Output of a DFT surrogate for possibly hypothetical materials

## AgSc2 intermetallic (#12)
ML-r2SCAN results
maximum plasma frequency: 2.60 eV

## ScCuSn3PtRh3 (#99)
ML-r2SCAN results
maximum plasma frequency: 4.04 eV